Estimates, from a fitted model

# ML-estimated Debye temperature [K]; ML-estimated melting point [K]; ML-estimated atomic volume Ω [Å³]
Eu<sub>2</sub>Ir<sub>2</sub>Se<sub>7</sub> [Fd-3m]: 203 1482 22.4
SiCo<sub>2</sub>P: 527 1511 11.23
Co<sub>0.5</sub>Fe<sub>1.5</sub>CrGa: 409 1414 12.11
MnZn<sub>0.5</sub>Tl<sub>4.5</sub>Ru: 146 771 22.2
Fe0.9Co0.1As2: 491 1281 15.23
Y2P: 346 2119 24.4
Mg<sub>2</sub>AlN: 556 1251 14.92
CaPdNi: 285 1366 17.17
Ca<sub>2</sub>PSe<sub>4</sub>Cl: 224 1132 26.0
Cu<sub>2</sub>Ge<sub>4</sub>O: 274 822 16.42
TaNiN: 414 1900 10.89
CaSrSn<sub>3</sub>: 204 1127 30.7
GeCo<sub>3</sub>N: 365 1238 10.55
K2Sb8Te3: 152 753 34.3
Ru₂TmSn [Fm3̄m]: 337 2032 17.34
Cu<sub>2</sub>BSe<sub>3</sub>: 271 1093 17.82